About these data: all values are estimated by a machine-learned model of the named method and are neither calculated nor measured. Some random noise has been added.

With estimated DFT (r2SCAN), the segregation energy (minimum dopant energy over interface sites minus its energy within the semiconductor) for nitrogen on the Ge sublattice at the boundary between Ge(001) and a film of PdIn (remark: an idealized interface) is -1.6 eV.
Based on estimated DFT (r2SCAN), the bulk-to-interface segregation energy for nitrogen on a host lattice site at the interface of amorphous Ti₀.₈Zr₀.₂O₂ on Ge(001) (remark: an idealized interface; a learned potential made the glass) is estimated at about -1.6 eV.
With estimated DFT (r2SCAN), the bulk-to-interface transfer energy (dopant energy at the best interface site minus that in the semiconductor) for an interstitial niobium atom at an interface site in the ZrVSi (relaxed from COD 9008332)/Si(110) stack (remark: an idealized interface) is -2.1 eV.
Note that the estimated DFT (r2SCAN) segregation energy (minimum dopant energy over interface sites minus its energy within the semiconductor) for the TiNiGa/Ge(110) interface with the S_i defect (remark: an idealized interface) is -3.0 eV.
Property: segregation energy (best interface site versus semiconductor bulk, negative values favour pile-up); system: one vanadium atom in an interstitial position at the plane of contact between CoSi₂ and Ge(110) (remark: an idealized interface); estimated DFT (r2SCAN) value: -4.0 eV.
Within the estimated DFT (r2SCAN) approximation, the segregation energy (energy change on moving the dopant from inside the semiconductor to its most stable interface site) for zinc on the Si sublattice where Hf₅Ge₃ meets Si(110) (remark: an idealized interface) takes the value -2.1 eV.
Estimated DFT (r2SCAN) puts the segregation energy (energy change on moving the dopant from inside the semiconductor to its most stable interface site) for aluminum on a host lattice site at the interface between CaSi and Si(110) (remark: an idealized interface) at -0.2 eV.
[estimated DFT (r2SCAN)] The segregation energy per dopant atom for the W_i defect placed at the LaGe (relaxed from COD 7222537)-on-Si(001) interface (remark: an idealized interface) is -1.77 eV.
For a system consisting of one tellurium atom in place of a host Si atom at the junction of Nb₃Rh and SiGe(110) (remark: an idealized interface), the estimated DFT (r2SCAN) interfacial segregation energy is about -2.4 eV.
Note on the amorphous Al₂Hf₂O₇/Si(001) interface with magnesium occupying one Si site (remark: an idealized interface; a learned potential made the glass): dopant segregation energy (best interface site relative to the semiconductor interior, negative if the interface is preferred) with estimated DFT (r2SCAN) is -1.5 eV.
In this work, the segregation energy for one beryllium atom in place of a host Si atom at the Er/Si(001) interface (remark: an idealized interface) at the estimated DFT (r2SCAN) level is -2.06 eV.
We consider phosphorus on a host lattice site at the interface of Si(001) with an overlayer of Cr (remark: an idealized interface), for which the estimated DFT (r2SCAN) segregation energy per dopant atom is -0.79 eV.
